Calculated results with some random noise added

approximate HSE06 predicts that the interstitial He atom in charge state 0 in GaAs (F-43m) (zinc-blende) has a migration barrier (in all three dimensions) of 0.46 eV.
approximate r2SCAN gives vacancy-mediated Al diffusion in SiC (F-43m) (3C, on Si's site, paired with a vacancy of Si, charge -2, unpaired electrons: 3) (remark: The lowest form has the vacancy as far from the guest as the definition allows, so they may repel, and be kept together only by the definition; If the spin changes on the way, to 1 unpaired electrons, the barrier in r2SCAN could be as low as 3.68 eV; If the spin changes on the way, to 1 unpaired electrons, the barrier in HSE06 could be as low as 3.61 eV) an energy barrier for diffusion (excluding formation) (in all three dimensions) of 3.74 eV.
approximate HSE06 predicts that interstitial He atoms in the 0 charge state in bixbyite In2O3 has a migration barrier (in all three dimensions) of 0.6 eV.
approximate r2SCAN predicts that interstitial N with charge 0 in WSe2 (P63/mmc) (bulk 2H, unpaired electrons: 1) has a migration energy (within the (0 0 1) plane) of 2.32 eV.
approximate r2SCAN gives the interstitial Pd atom, q = 0 in silicon an energy barrier for diffusion (excluding formation) (in all three dimensions) of 0.15 eV.